Output of a DFT surrogate.

We ran ML-r2SCAN+rVV10 with HSE06 band edges on BaSnO3 (100) with a CdTe (110) overlayer, fit 3 and found that its conduction offset (film less substrate) is 0.82 eV.
We ran ML-r2SCAN+rVV10 with HSE06 band edges on R-3m KLuS2(10-11) on R-3m B(10-11) and found that its conduction offset (film less substrate) is -0.64 eV.
When Ga2AsP (100) [zincblende (110)] with a Sr3V2O8 (0001) overlayer is calculated with ML-r2SCAN+rVV10 with HSE06 band edges, the conduction offset (film less substrate) is 1.68 eV.
We ran ML-r2SCAN+rVV10 with HSE06 band edges on AgGaSe2 (101) with a cubic C (111) overlayer and found that its conduction offset (film less substrate) is 3.13 eV.
We ran ML-r2SCAN+rVV10 with HSE06 band edges on Ba2ZnN2 (001) with an InAs (100) overlayer and found that its conduction offset (film less substrate) is -0.80 eV.
When MnF2 (100) with a rhombohedral GeTe (11-20) overlayer is calculated with ML-r2SCAN+rVV10 with HSE06 band edges, the conduction offset (film less substrate) is -1.80 eV.
When SrBr2 (100) with a SnO2 (110) overlayer is calculated with ML-r2SCAN+rVV10 with HSE06 band edges, the conduction offset (film less substrate) is -3.59 eV.
We ran ML-r2SCAN+rVV10 with HSE06 band edges on InGaZnO4 (11-20) with an YAlO3 (100) overlayer and found that its conduction offset (film less substrate) is 3.61 eV.
When Rb2PtS2 (011) with a hexagonal Si3N4 (11-20) overlayer is calculated with ML-r2SCAN+rVV10 with HSE06 band edges, the conduction offset (film less substrate) is 2.41 eV.
When hexagonal MoTe2 (0001) with a Cs2PbCl6 (110) overlayer is calculated with ML-r2SCAN+rVV10 with HSE06 band edges, the conduction offset (film less substrate) is -0.92 eV.
We ran ML-r2SCAN+rVV10 with HSE06 band edges on P-4m2 InGaSb2(100) [zincblende (110)] on Fd-3m Si(100), fit 3 and found that its conduction offset (film less substrate) is -0.56 eV.
When Aea2 Si2CN4(100) on R-3m Bi2GeTe4(0001) is calculated with ML-r2SCAN+rVV10 with HSE06 band edges, the conduction offset (film less substrate) is 3.82 eV.
When P42/mcm AgTaF6(001) on Fm-3m SrO(100), fit 2 is calculated with ML-r2SCAN+rVV10 with HSE06 band edges, the conduction offset (film less substrate) is -1.70 eV.
We ran ML-r2SCAN+rVV10 with HSE06 band edges on CuInS2 (101) with a LiF (100) overlayer and found that its conduction offset (film less substrate) is 5.98 eV.
When Pb2OClF (010) with a Ba3As2O8 (01-12) overlayer is calculated with ML-r2SCAN+rVV10 with HSE06 band edges, the conduction offset (film less substrate) is 2.27 eV.
When MoSe2 (0001) with a Cs2SnCl6 (100) overlayer is calculated with ML-r2SCAN+rVV10 with HSE06 band edges, the conduction offset (film less substrate) is 1.02 eV.